Estimates, from a fitted model

For each compound: ML-estimated fundamental band gap [eV]; ML-estimated bulk modulus [GPa]; ML-estimated Young's modulus [gigapascals]; ML-estimated total thermal conductivity [W/(m K)]
Al4SnSe7: 2.94 29 43 1.09
Cd2K2Se2S: 2.30 26 35 1.07
In1.93Ni0.07O3: 3.24 180 170 7.8
SnZnBaSe4: 2.28 29 41 0.85
CaGd2O4: 5.30 110 150 1.95
SrSbTe2F: 0.73 36 45 0.91
WTiLi2O6 [P21/c]: 3.35 120 180 3.06
Mn2C10CuO10: 2.84 33 37 3.97
BaLiB5P4O19: 8.13 60 100 2.97
HoLi3Na3CsS5: 3.51 35 54 1.28
TlTa3Se2S12: 1.42 22 33 1.31
SnHfKF7: 5.49 33 44 0.88
Sc2SrSe4: 1.81 63 80 1.85
K2Na0.2Rb0.8Cl3: 8.03 18 23 1.86
BiTeAuO6: 2.34 120 120 3.36
K9Sb13Se24: 1.43 20 26 0.92